Surrogate-model predictions

estimated HSE06 run on cubic BAs in F-43m, Ge on B's site next to Si on B's site finished: association energy (Fermi energy at the valence band edge, positive if bound) = -0.47 eV